Surrogate-model predictions

Crystal, Method, Remark, Work of separation [J/m²]
cubic ScS(100) on tetragonal BiOI(001), estimated r2SCAN+rVV10, this method failed a lab check: work of separation, 0.43
hexagonal TaB2(10-11) on tetragonal Sm2O2Te(101), estimated r2SCAN+rVV10, this method failed a lab check: work of separation, 1.13
tetragonal ZrAl3(001) on cubic LaPd3(110), estimated r2SCAN+rVV10, -, 3.82
α-Cr2O3(01-12) on tetragonal PtS(112), estimated r2SCAN+rVV10, -, 1.11
cubic ErSb(100) on cubic NaF(100), estimated r2SCAN+rVV10, this method failed a lab check: work of separation, 0.38
cubic MgPd(111) on trigonal ZrS2(0001), estimated r2SCAN+rVV10, this method failed a lab check: work of separation, 1.3
CuZn(110)/MoSi2(101) (molybdenum disilicide type) interface, estimated r2SCAN+rVV10, "this method has passed no lab check, and failed one on pairs that react", 2.96
tetragonal TiAl(110) on cubic LaPb3(100), estimated r2SCAN+rVV10, -, 1.78
fcc Rh(100) on perovskite KMgH3(110), estimated r2SCAN+rVV10, this method failed a lab check: work of separation, 2.31
P21212 Pd7Se4(100) on Fm-3m ThN(100), estimated r2SCAN+rVV10, -, 2.86
L12 NbRh3(110) on orthorhombic MgGeN2(010), estimated r2SCAN+rVV10, this method failed a lab check: work of separation, 2.8
bcc V(110) on cubic ZrRu(111), estimated r2SCAN+rVV10, -, 4.72
Ca(111) on HfGeO4(001) (scheelite structure), estimated r2SCAN+rVV10, this method failed a lab check: a work of adhesion's change between two substrates, 3.19
rhombohedral Bi(0001) on cubic Nb3Sn(100), estimated r2SCAN+rVV10, -, 1.78
rhombohedral Sb(0001) on cubic Rb2S(111), estimated r2SCAN+rVV10, this method failed a lab check: work of separation, 0.2
tetragonal Nb3Si2(100) on orthorhombic PdGe(101), estimated r2SCAN+rVV10, -, 3.3